# Surrogate-model predictions for materials that may not exist

ML-DFT-r2SCAN run on MgHfOC (P4/mmm) finished: bulk over shear modulus = 1.214
ML-DFT-r2SCAN run on Cu₄ScSn (F4̄3m) finished: bulk over shear modulus = 3.10
ML-DFT-r2SCAN run on MoPdPt₆ (P4/mmm) finished: bulk over shear modulus = 2.97
ML-DFT-r2SCAN run on In₂TaZr₃ (P4/mmm) finished: bulk over shear modulus = 2.60
ML-DFT-r2SCAN run on InPd₂RhSc₄ (R3̄m) finished: bulk over shear modulus = 3.14
ML-DFT-r2SCAN run on RaAlF5 (P212121) finished: bulk over shear modulus = 1.97
ML-DFT-r2SCAN run on La4Zn5In6Si5As20 (Ima2) finished: bulk over shear modulus = 1.77
ML-DFT-r2SCAN run on Pr6Zr3ScTi2 (C2/m) finished: bulk over shear modulus = 2.00
ML-DFT-r2SCAN run on Y2Pd6GaP (R-3m) finished: bulk over shear modulus = 4.09
ML-DFT-r2SCAN run on AsRh₄Sc₂Zr₂ (I4/mmm) finished: bulk over shear modulus = 4.09
ML-DFT-r2SCAN run on Mg₆NiS₈Zn (P4/mmm) finished: bulk over shear modulus = 1.41
ML-DFT-r2SCAN run on CaPd₂ (Fd3̄m) finished: bulk over shear modulus = 2.69
ML-DFT-r2SCAN run on Ti₂V₂W₂Zn (I4/m) finished: bulk over shear modulus = 2.77
ML-r²SCAN+rVV10 run on Ag₂BeGeS₂Se₂ (C2) finished: bulk over shear modulus = 3.17
ML-r²SCAN+rVV10 run on CoSiTe₄ (P2/m) finished: bulk over shear modulus = 2.45
ML-DFT-r2SCAN run on AlCu₃Ge₄Y₂ (P4̄m2) finished: bulk over shear modulus = 2.28
ML-DFT-r2SCAN run on Co₃Cr₂Rh₃ (Pmmm) finished: bulk over shear modulus = 1.61
ML-DFT-r2SCAN run on dysprosium oxytelluride (I4/mmm) finished: bulk over shear modulus = 2.08
ML-DFT-r2SCAN run on MnRh₃Sn₄ (P4/mmm) finished: bulk over shear modulus = 3.10
ML-DFT-r2SCAN run on Mn₃Si₂Ti₃ (R32) finished: bulk over shear modulus = 1.184
ML-DFT-r2SCAN run on Ga₂N₄SnZn (P4̄2m) finished: bulk over shear modulus = 1.92
ML-DFT-r2SCAN run on Ga₄Mo₃Nb₁₂Sb₈ (I4/mmm) finished: bulk over shear modulus = 1.83
ML-DFT-r2SCAN run on Al₆FeSi₃ (P3m1) finished: bulk over shear modulus = 1.63
ML-DFT-r2SCAN run on H₄Ni₂Sc₅W₆ (P4/mbm) finished: bulk over shear modulus = 2.03
ML-DFT-r2SCAN run on ordered ZrCoNiGa₀.₅Al₀.₅ (P4̄m2) finished: bulk over shear modulus = 1.95
ML-DFT-r2SCAN run on AgInZr₆ (Pm3̄) finished: bulk over shear modulus = 1.91
ML-DFT-r2SCAN run on Nb3Te4 (C2/m) finished: bulk over shear modulus = 1.61
ML-DFT-r2SCAN run on HfIrGa2 (Cmcm) finished: bulk over shear modulus = 2.66
ML-DFT-r2SCAN run on In₃NbTi₄ (P4/mmm) finished: bulk over shear modulus = 2.21
ML-DFT-r2SCAN run on InO₉V₃ (C2/c) finished: bulk over shear modulus = 1.40
ML-DFT-r2SCAN run on As₆Ba₂Ir₈La₃Te (P4̄m2) finished: bulk over shear modulus = 2.33
ML-DFT-r2SCAN run on Yb4NiGa12 (Im-3m) finished: bulk over shear modulus = 1.39